Output of a DFT surrogate for possibly hypothetical materials

Within ML-r2SCAN, TcRuSi (No. 2) is found to have a shear modulus G of 121 GPa.
Within ML-r2SCAN, NiHf$_{15}$O$_{32}$ (No. 1) is found to have an ε$_{s}$ of 20.
KTlTe (No. 62) was studied in ML-r²SCAN+U, where its ΔE$_{f}$ equals -0.8 eV per atom.
Within ML-r²SCAN+rVV10 with HSE06 band edges, iron (100)/dysprosium oxide (110) (remark: this method failed a lab check; 4f levels left out) is found to have an electron Schottky barrier of 1.4 eV.